Approximate values: calculated results with some random noise added.

Modelling P42/nmc ZrO2(101) on I41/amd TaBO4(100) with approximate r²SCAN+rVV10 with HSE06 band edges, one finds that the barrier height for electrons going from TaBO4 to ZrO2 is about 0.07 eV.
For LaCuO2(01-12) grown on CoAsS(010), the approximate r²SCAN+rVV10 with HSE06 band edges barrier height for electrons going from CoAsS to LaCuO2 is 2.37 eV.
Q: What is the approximate r²SCAN+rVV10 with HSE06 band edges barrier height for electrons going from OsSb2 to DyCl3 for DyCl3(001) grown on OsSb2(010) (remark: 4f levels left out)? A: 0.90 eV.
Approximate r²SCAN+rVV10 with HSE06 band edges predicts the barrier height for electrons going from GeS to BeO for P63mc BeO(10-10) on Pnma GeS(100) to be 4.19 eV.
The approximate r²SCAN+rVV10 with HSE06 band edges value of the barrier height for electrons going from Sc4C3 to SbI3 for SbI3(10-11) grown on Sc4C3(100) is -0.4 eV.
The value we adopt for the approximate r²SCAN+rVV10 with HSE06 band edges barrier height for electrons going from Sr2Nb2O7 to GeSe of GeSe(001) grown on Sr2Nb2O7(010) is about -0.32 eV.
When Sc2S3(001) grown on K2Pt(110) is treated with approximate r²SCAN+rVV10 with HSE06 band edges, the barrier height for electrons going from K2Pt to Sc2S3 is about -0.53 eV.
For reference, the approximate r²SCAN+rVV10 with HSE06 band edges barrier height for electrons going from ZnGeAs2 to Al2O3 for monoclinic Al2O3(100) grown on ZnGeAs2(100) is 1.14 eV.
System: cubic HfO2(110) grown on Lu2O3(110); functional: approximate r²SCAN+rVV10 with HSE06 band edges; barrier height for electrons going from Lu2O3 to HfO2: 0.1 eV.
For the barrier height for electrons going from Cu2S to CaF2 of CaF2(111) grown on Cu2S(102), approximate r²SCAN+rVV10 with HSE06 band edges yields 3.79 eV.
The approximate r²SCAN+rVV10 with HSE06 band edges barrier height for electrons going from LiBr to InPO4 for InPO4(011) grown on LiBr(100) is -3.2 eV.
At the approximate r²SCAN+rVV10 with HSE06 band edges level, the barrier height for electrons going from CaF2 to CaSO4 for CaSO4(001) grown on CaF2(111) is about -0.4 eV.
Approximate r²SCAN+rVV10 with HSE06 band edges barrier height for electrons going from Sr2In2O5 to ZnSiAs2 for ZnSiAs2(101) grown on Sr2In2O5(100): -0.42 eV.
This section concerns P-4m2 Ga2AsP(112) [zincblende (110)] on R3m MoS2(0001), whose barrier height for electrons going from MoS2 to Ga2AsP in approximate r²SCAN+rVV10 with HSE06 band edges is 0.7 eV.
